Rough figures, taken from calculations and perturbed at random

C-type scandia, (N(O)–F(O)) defect complex
functional: approximate HSE06
transition level below conduction band (0/-1): 0.16 eV

zincite (zinc oxide), (Vac(O)–Cu(Zn)) defect complex
functional: approximate HSE06
transition level below conduction band (+1/-1): 0.5 eV

monoclinic HfZrO₄ (HZO) [Pc], (Y(Hf)–Ta(Hf)) defect complex, ordered alloy
functional: approximate HSE06
remark: some electrons of Ta_Hf–Y_Hf(-4) may be the host's own; some electrons of Ta_Hf–Y_Hf(-5) may be the host's own; Ta_Hf–Y_Hf(-5) may not be converged
transition level below conduction band (-4/-5): -0.19 eV

alpha-Al2O3 [R-3c], Y on Al's site next to Zn on Al's site
functional: approximate HSE06
transition level below conduction band (+1/0): 7.35 eV

β-Si3N4 [P63/m], C on Si's site next to Ge on Si's site
functional: approximate HSE06
transition level below conduction band (-1/-2): 1.67 eV

rutile germania [P4₂/mnm], (Vac(O)–Ga(Ge)) defect complex
functional: approximate HSE06
transition level below conduction band (+1/-1): 0.85 eV

α-quartz silica [P3₂21], (P(Si)–N(O)) defect complex
functional: approximate HSE06
remark: the host may rearrange around N_O–P_Si(-2)
transition level below conduction band (0/-2): 0.4 eV

hexagonal lanthana, N(O)
functional: approximate HSE06
remark: the host may rearrange around N_O(+2)
transition level below conduction band (+2/0): 3.51 eV

beta-gallium(III) oxide, (Vac(Ga)–Al(Ga)) defect complex
functional: approximate HSE06
remark: Al_Ga–v_Ga can rearrange into a lower defect
transition level below conduction band (0/-1): 3.14 eV